Surrogate-model predictions for known or invented materials (not calculations)

Fe9 La2 Sr1 in R-3m, (01-12) face by ML-DFT-r2SCAN => surface energy γ 1.16 J/m2
Be1 Ca1 Cl6 Cs2 in Fm-3m, (110) face by ML-r2SCAN+rVV10 => surface energy γ 0.34 J/m2